A fitted model's guesses for possibly hypothetical materials:

Calculations on a neutral Se vacancy in HgZn3Se4 (space group P-4m2) (Se-rich) with ML-r2SCAN+rVV10 yield a ΔE<sub>f</sub> of 2.0 eV.
With ML-r2SCAN+rVV10, we obtain for a neutral Tl vacancy in Tl8As7P (space group P4/ncc) (Tl-rich) a ΔE<sub>f</sub> of 1.0 eV.
With ML-r²SCAN, we obtain for a neutral O vacancy (V<sub>O</sub>) in SrZrO<sub>3</sub> (space group No. 148) (O-rich regime) a ΔE<sub>f</sub> of 6.9 eV.
Calculations on a neutral O vacancy in Ca2NdTaO6 (space group Pc) (O-rich) with ML-HSE06 yield a ΔE<sub>f</sub> of 6.8 eV.
With ML-HSE06, we obtain for a neutral O vacancy (V<sub>O</sub>) in TiNb(AsO<sub>4</sub>)<sub>3</sub> (space group No. 161) (O-rich regime) a ΔE<sub>f</sub> of 2.0 eV.
Calculations on a neutral Ag vacancy (V<sub>Ag</sub>) in Zn<sub>2</sub>Ag<sub>2</sub>PdRh<sub>3</sub> (space group No. 6) (Ag-rich regime) with ML-r²SCAN yield a ΔE<sub>f</sub> of 0.9 eV.
Calculations on a neutral Mg vacancy in MgZr2Ag (space group P4/mmm) (Mg-rich) with ML-r²SCAN yield a ΔE<sub>f</sub> of 1.9 eV.
Calculations on a neutral Te vacancy (V<sub>Te</sub>) in LuPmTe<sub>3</sub> (space group No. 160) (Te-rich regime) with ML-HSE06+D3 yield a ΔE<sub>f</sub> of 3.7 eV.
With ML-r²SCAN, we obtain for a neutral Si vacancy (V<sub>Si</sub>) in HfTaBeSi (space group No. 11) (Si-rich regime) a ΔE<sub>f</sub> of 4.1 eV.
Calculations on a neutral O vacancy (V<sub>O</sub>) in Cs<sub>2</sub>MgGeO<sub>4</sub> (space group No. 82) (O-rich regime) with ML-HSE06 yield a ΔE<sub>f</sub> of 4.2 eV.
Calculations on a neutral O vacancy (V<sub>O</sub>) in Pb<sub>7</sub>LaReNb<sub>15</sub>O<sub>48</sub> (space group No. 1) (O-rich regime) with ML-r²SCAN yield a ΔE<sub>f</sub> of 4.3 eV.
Calculations on a neutral O vacancy in C9H12BrNO3S (space group P-1) (O-rich) with ML-r2SCAN+rVV10 yield a ΔE<sub>f</sub> of 1.9 eV.